ML-r2SCAN+rVV10 gives GeO₂(110) (rutile type) with a TiAl(101) overlayer (remark: this method failed a lab check) a work of separation of 2.35 J/m². ML-r²SCAN gives a (311)-oriented surface of cubic Sn₄LiS₈ [F4̄3m] a surface energy of 0.23 J/m2. ML-r2SCAN+rVV10 with HSE06 band edges predicts that CaCd₂Sb₂(0001) contacted by NiAs(101̄0) (remark: this method failed a lab check) has an electron barrier of 0.75 eV. ML-HSE06 with spin–orbit coupling gives the Ga₀.₁₈₇₅In₀.₈₁₂₅As/In₀.₃₁₂₅Al₀.₅₆₂₅Ga₀.₁₂₅P₀.₆₂₅Sb₀.₃₇₅ heterojunction on a (110) InP substrate (remark: this method failed a lab check) a hole barrier from the first layer into the second of 0.12 eV. ML-r2SCAN+rVV10 predicts that ML WSe₂ supported on Rh(111) has a unrelaxed work of separation of 1.26 J/m². ML-r2SCAN with HSE06 band edges gives the point defect La_Ga in tetragonal Co₃Fe₉Ga₄S₂₄ [P4̄] (growth conditions most conducive to defect formation) (remark: further charges may be stable) a formation energy with Fermi level in mid gap of 2.04 eV. ML-HSE predicts that monoclinic BiCs₂Cl₅ [Cm] has a predicted band gap of 4.09 eV. ML-r²SCAN predicts that orthorhombic AgCu₂Pd₆ [Fmmm] has a shear modulus of 48.5 GPa. ML-r2SCAN+rVV10 gives Ta₀.₆Y₀.₄O₀.₄₄₉N₁.₁ glass (remark: a learned potential made the glass) a density of 7.79 g/cm³. ML-r2SCAN+rVV10 with HSE06 band edges gives InOF(100) contacted by Pd₂Si(101̄0) (remark: this method failed a lab check) an electron barrier of -0.20 eV. ML-r2SCAN+rVV10 gives rhombohedral PdLi₅I₂ [R3̄m] an energy of formation of -0.79 eV/atom. ML-r2SCAN+rVV10 gives monoclinic Ge₁₀H₁₀Cl₂O₃ [P2₁] a mean electron mass of 1.29 m_e.